Surrogate-model predictions

According to surrogate r²SCAN+rVV10, trigonal La<sub>2</sub>O<sub>3</sub> (0001) with a hexagonal Si<sub>3</sub>N<sub>4</sub> (0001) overlayer has a W<sub>sep</sub> of 3.25 J m-2.
According to surrogate r²SCAN+rVV10, Pmn21 AgCu2PS4(010) on Pmc21 AlGaN2(010) [wurtzite (10-10)] has a W<sub>sep</sub> of 0.72 J m-2.
At the surrogate r²SCAN+rVV10 level, Pnma BaCO3(001) on 6H SiC(0001)B shows a W<sub>sep</sub> of 1.46 J m-2.
According to surrogate r²SCAN+rVV10, fcc Pt (100) with a hexagonal Hf<sub>3</sub>Al<sub>3</sub>C<sub>5</sub> (0001) overlayer has a W<sub>sep</sub> of 5.17 J m-2.
According to surrogate r²SCAN+rVV10, cubic Si (100) with a tetragonal K<sub>2</sub>HgO<sub>2</sub> (001) overlayer has a W<sub>sep</sub> of 2.68 J m-2.
At the surrogate r²SCAN+rVV10 level, hexagonal NbN (10-12) with a fcc Al (100) overlayer shows a W<sub>sep</sub> of 3.4 J m-2.
At the surrogate r²SCAN+rVV10 level, palmierite-type Ba<sub>3</sub>V<sub>2</sub>O<sub>8</sub> (01-15) with a tetragonal CsAgO (110) overlayer shows a W<sub>sep</sub> of 0.46 J m-2.
At the surrogate r²SCAN+rVV10 level, cubic SrTl (111) with a hexagonal LaZn<sub>5</sub> (11-21) overlayer shows a W<sub>sep</sub> of 1.64 J m-2.